Machine-learning estimates, not calculations

compound; theory; remark; work of separation [J/m²]
AlTi4N3(0001) on top of Nb3Pt(111); ML-r²SCAN+rVV10; -; 4.36
Pa-3 PdSb2(100) on P4mm BaTiO3(100); ML-r²SCAN+rVV10; this method failed a lab check: work of separation; 0.57
NiAl(110) on top of Y2SiO5(−111); ML-r²SCAN+rVV10; this method failed a lab check: a work of adhesion's change between two substrates; 1.32
TbAs(100) on top of AlB2(10-11); ML-r²SCAN+rVV10; -; 1.39
AuZn(111) on top of TaB2(10-11); ML-r²SCAN+rVV10; -; 2.15
bcc W(111) on top of Bi4Se3(0001); ML-r²SCAN+rVV10; -; 2.31
Mg(10-10) on top of Ti5Al2C3(0001); ML-r²SCAN+rVV10; -; 2.83
Nb3Te(110) on top of TiIr3(110); ML-r²SCAN+rVV10; -; 6.18
TiRu(100) on top of LaSeF(10-14); ML-r²SCAN+rVV10; this method failed a lab check: work of separation; 1.91
MgSiN2(010) on top of LaAsTe(001); ML-r²SCAN+rVV10; -; 0.93
NiMnSb(111) on top of YZn(100); ML-r²SCAN+rVV10; -; 3.01
Pm-3m ThRh3(111) on P312 SrGeTeO6(0001); ML-r²SCAN+rVV10; this method failed a lab check: work of separation; 0.91
P4/nmm NdOCl(001) on Pca21 CoAsS(010); ML-r²SCAN+rVV10; -; 0.78
P63/mmc Ti(10-11) on Immm Rb2PtS2(011); ML-r²SCAN+rVV10; this method failed a lab check: work of separation; 1.2
P6/mmm NdGa2(0001) on Fm-3m YH2(111); ML-r²SCAN+rVV10; -; 1.61
P63/mmc Sr(0001) on P63/mmc BaAgP(11-20); ML-r²SCAN+rVV10; this method failed a lab check: work of separation; 1.24